Task: estimate the ML-r²SCAN result for CrLaRu3S9 (Pmn2_1).
Answer: bulk modulus B 110 GPa

Q: What does ML-r²SCAN give for Sr3Rh2O7 (Ccce)?
A: The bulk modulus B is 146 GPa.

Task: estimate the ML-r2SCAN+rVV10 result for Li2MgSiTe4 (Pc).
Answer: bulk modulus B 27.9 GPa

Q: What does ML-r²SCAN give for AuCHfNb (R3m)?
A: The bulk modulus B is 181 GPa.

Task: estimate the ML-r²SCAN result for Au3Ca4Rh (I2_13).
Answer: bulk modulus B 54 GPa

Task: estimate the ML-r²SCAN result for N5TlZr3 (Cmcm).
Answer: bulk modulus B 169 GPa

Q: What does ML-r²SCAN give for Co2GaSc2 (Immm)?
A: The bulk modulus B is 111 GPa.

Task: estimate the ML-r²SCAN result for Co9Fe7Ge21Tb3 (P31m).
Answer: bulk modulus B 127 GPa